ML estimates (not simulated directly).

[ML-r2SCAN+rVV10 with HSE06 band edges] monoclinic MgWO4(010) on top of trigonal La2O3(0001): valence band offset Ev(MgWO4) − Ev(La2O3) = -1.27 eV
[ML-r2SCAN+rVV10] InI3 (2L) (remark: this method failed a lab check): energy per unit area required to separate the layers = 0.185 J m-2
[ML-r2SCAN] MnIrZn [P21212], (001) surface: surface energy per unit area = 1.73 J m-2
[ML-r2SCAN] KTi6 [P6/mmm, No. 191]: estimated bandgap = 0.00 eV
[ML-r2SCAN+rVV10] amorphous Ge31Si24Te36Se9 (remark: a learned potential made the glass): dens. = 4.65 g/cm³
[ML-r2SCAN] GaNi5Ir4Pd8 [Cmcm, No. 63]: plasma frequency = 3.49 eV
[ML-r2SCAN+rVV10 with HSE06 band edges] F-43m ScNiBi(100) on P-3m1 Mg3Sb2(10-11): valence band offset Ev(ScNiBi) − Ev(Mg3Sb2) = 0.69 eV
[ML-r2SCAN] Gd4Mg3Si2 (130) [Cmmm, No. 65]: WF = 3.43 eV
[ML-r2SCAN+rVV10] film of orthorhombic SrH2(001) on orthorhombic MoO3(100) (remark: this method failed a lab check): work per unit area to separate the interface into two free surfaces = 0.84 J m-2
[ML-r2SCAN+rVV10] Sr2Mg4SbAs3 [P-3m1, No. 164]: effective mass (holes) = 0.51 m0
[ML-r2SCAN+rVV10] SrClBr [C2/m, No. 12]: effective mass (holes) = 2.13 m0
[ML-HSE06 with spin–orbit coupling] In0.4375Al0.5625As/In0.875Al0.125As on InP(001) (remark: this method failed a lab check): conduction band offset Ec(In0.875Al0.125As) − Ec(In0.4375Al0.5625As) = -0.60 eV
[ML-r2SCAN] Ir [Fm-3m, No. 225], dilute Ni solute: solution enthalpy referenced to the pure solute element = 0.22 eV
[ML-r2SCAN] Cr5B3 [I4/mcm, No. 140]: mean linear CTE at 300 K = 5.8 ppm/°C
[ML-r2SCAN with HSE06 band edges] ZrGe2O6 [C2/c], O on Ge's site (remark: further charges may be stable): donor level (0/+) above Ev = 2.19 eV
[ML-r2SCAN] Li2HfO3 [P2_1, No. 4]: static k value = 20.8
[ML-r2SCAN] SrAg3BiPd4Pt [F-43m, No. 216]: bulk modulus K = 111 GPa
[ML-r2SCAN+rVV10] KVF6 (10-1) [C2/c, No. 15]: E_vac − E_VBM = 9.80 eV
[ML-r2SCAN with HSE06's shift] a-Si18Ag9S73 (remark: a learned potential made the glass; this method failed a lab check): estimated Tauc gap = 2.02 eV
[ML-r2SCAN+rVV10] NaTlN (11-20) [P-3m1, No. 164]: surface energy per unit area = 0.47 J m-2
[ML-r2SCAN+rVV10] P4/mmm MnGa(001) on R-3m AgInO2(01-12) (remark: this method failed a lab check): work per unit area to separate the interface into two free surfaces = 2.32 J m-2
[ML-r2SCAN] Ba2SrTe3 [Immm, No. 71]: electron effective mass = 0.37 m0
[ML-HSE06] amorphous 46.2Al2O3–24.8Sc2O3–20.5TiO2–8.5SiO2 (mol%) (remark: a learned potential made the glass): estimated bandgap energy with band tails included = 4.62 eV
[ML-r2SCAN] bcc Cr, dilute Bi solute: solution enthalpy referenced to the pure solute element = 2.97 eV
[ML-HSE06] C22H18CoN2O10 [P-1, No. 2]: estimated bandgap = 3.09 eV
[ML-r2SCAN] LiAl3ON3H [C2/m], (20-1) surface, from the bulk band edges: E_vac − E_VBM = 4.82 eV
[ML-HSE06] a-Ge13Sb15Te72 (remark: a learned potential made the glass): estimated band gap excluding tail states = 1.18 eV
[ML-r2SCAN+rVV10] film of cubic Pt(111) on orthorhombic Mg2SiO4(100) (remark: this method failed a lab check): work per unit area to separate the interface into two free surfaces = 1.08 J m-2
[ML-r2SCAN+rVV10] amorphous 73.9Al2O3–19.8GeO2–6.3Ta2O5 (mol%) (remark: a learned potential made the glass): Young's modulus (Y) = 150 GPa
[ML-PBEsol] Ti7Mn5Si14B6 (0001) [R-3m, No. 166]: surface energy per unit area = 2.02 J m-2
[ML-r2SCAN+rVV10 with HSE06 band edges] Hf(0001)–monolayer GaSe interface (remark: this method failed a lab check): electron Schottky barrier = 1.60 eV
[ML-r2SCAN+rVV10] Mg5SiSb2 [I-4m2, No. 119]: isotope-pure κph at T = 300 K, averaged over directions (BTE, r2SCAN) = 2.66 W/(m·K)